Estimates, from a fitted model

Take the ML-estimated melting temperature T_m of PtBr4 to be 592 K. Take the ML-estimated melting temperature T_m of EuSn2 to be 1193 K.